Machine-learning estimates.

InSn2Po3 (Pm-3m), Po migration by the vacancy mechanism, path: the easiest by ML-r2SCAN on a learned potential's paths → migration barrier 0.76 eV
AuCu (Pm-3m), Au migration by the vacancy mechanism, path: the easiest by ML-r2SCAN on a learned potential's paths → migration barrier 0.59 eV
hafnium zirconium nitride HfZr2N2 (P-3m1), N diffusion via vacancies, path: the easiest by ML-r2SCAN on a learned potential's paths → migration barrier 3.08 eV
Cs2AuH5 (I4mm), H migration by the vacancy mechanism, path: the easiest by ML-r2SCAN on a learned potential's paths → migration barrier 0.50 eV
potassium indium rhodium oxide K3In2RhO6 (C2/m), interstitial O diffusion, ion charge: -2, path: the easiest by ML-r2SCAN on a learned potential's paths → migration barrier 0.98 eV
marcasite-type sodium hyperoxide, O diffusion via vacancies, ion charge: 2, path: the easiest by ML-r2SCAN+rVV10 on a learned potential's paths → migration barrier 0.71 eV
In7GaP8 (F-43m), Ga migration by the interstitial mechanism, charge: 3, path: the easiest by ML-HSE06 on a learned potential's paths → migration barrier 1.36 eV
manganese yttrium oxide Mn2Y2O7 (C2/m), Mn diffusion via vacancies, ion charge: 2, path: the easiest by ML-HSE06 on a learned potential's paths → migration barrier 1.91 eV
lithium zinc selenide Li2ZnSe2 (P3m1), Zn diffusion via vacancies, ion charge: 2, path: the easiest by ML-r2SCAN on a learned potential's paths → migration barrier 0.82 eV
intermetallic Ba2La2Pd15 (R-3m), Pd diffusion via vacancies, path: the easiest by ML-r2SCAN on a learned potential's paths → migration barrier 1.23 eV
VFe2Pd (P4/mmm), V migration by the vacancy mechanism, path: the easiest by ML-r2SCAN on a learned potential's paths → migration barrier 1.26 eV
ordered TiIn0.5Ga0.5F5 (Pbam), Ga diffusion via vacancies, ion charge: 1, path: the easiest by ML-r2SCAN+U on a learned potential's paths → migration barrier 0.82 eV
intermetallic Mg2Mn2V15Pd31 (P1), Pd diffusion via vacancies, path: the easiest by ML-r2SCAN on a learned potential's paths → migration barrier 0.97 eV
Dy2CuPt4O12 (P-1), Cu migration by the vacancy mechanism, charge: 2, path: the easiest by ML-r2SCAN on a learned potential's paths → migration barrier 1.87 eV
Ba2TaGe2As2O12 (C2/m), interstitial Ba diffusion, ion charge: 2, path: the easiest by ML-r2SCAN on a learned potential's paths → migration barrier 1.34 eV
ordered Mg0.5Zn0.5Se (P-4m2), interstitial Se diffusion, path: the easiest by ML-HSE06 on a learned potential's paths → migration barrier 0.40 eV
Er2(SO4)3 (Pbcn), O migration by the vacancy mechanism, charge: -2, path: the easiest by ML-r2SCAN on a learned potential's paths → migration barrier 0.62 eV
cobalt disilicide (CoSi2) (Immm), Si diffusion via vacancies, path: the easiest by ML-r2SCAN on a learned potential's paths → migration barrier 0.92 eV
K2RuGe2O7 (P-42_1m), K diffusion via vacancies, ion charge: 2, path: the easiest by ML-r2SCAN+U on a learned potential's paths → migration barrier 0.67 eV
calcium lanthanum silver selenide CaLaAgSe3 (P2_1/m), La diffusion via vacancies, ion charge: 1, path: the easiest by ML-HSE06 on a learned potential's paths → migration barrier 1.67 eV
Rb2Zr14Co7Cu7Sn15Pb (I-42d), Co diffusion via vacancies, ion charge: 2, path: the easiest by ML-r2SCAN+rVV10 on a learned potential's paths → migration barrier 2.06 eV
Sc2Te3 (Fddd), Sc migration by the vacancy mechanism, charge: 3, path: the easiest by ML-r2SCAN+rVV10 on a learned potential's paths → migration barrier 1.32 eV
ordered Zr0.5Ti0.5Sn3O8 (Cmcm), O diffusion via vacancies, ion charge: -2, path: the easiest by ML-r2SCAN on a learned potential's paths → migration barrier 1.27 eV
intermetallic IrGa (R-3m), Ir diffusion via vacancies, path: the easiest by ML-r2SCAN on a learned potential's paths → migration barrier 2.25 eV
GaSb (F-43m), Ga migration by the interstitial mechanism, charge: 3, path: the easiest by ML-r2SCAN+rVV10 on a learned potential's paths → migration barrier 0.58 eV
intermetallic Yb6AuIn2 (P4_2/mnm), interstitial Yb diffusion, path: the easiest by ML-r2SCAN on a learned potential's paths → migration barrier 0.43 eV
hafnium cobalt germanide Hf2CoGe (Amm2), Hf diffusion via vacancies, path: the easiest by ML-r2SCAN on a learned potential's paths → migration barrier 1.83 eV
bismuth vanadium oxide Bi4V3O8 (I4/mmm), interstitial Bi diffusion, ion charge: 3, path: the easiest by ML-HSE06 on a learned potential's paths → migration barrier 0.64 eV
intermetallic NbAu7 (P-6m2), Au diffusion via vacancies, path: the easiest by ML-r2SCAN on a learned potential's paths → migration barrier 0.48 eV
terbium zirconium nitride Tb6Zr6N11 (C2/m), N diffusion via vacancies, path: the easiest by ML-r2SCAN on a learned potential's paths → migration barrier 3.07 eV
hafnium diboride (HfB2) (P6/mmm), interstitial B diffusion, path: the easiest by ML-r2SCAN on a learned potential's paths → migration barrier 0.47 eV
KLiMo3O10 (Pnma), Li migration by the vacancy mechanism, charge: 1, path: the easiest by ML-HSE06 on a learned potential's paths → migration barrier 1.14 eV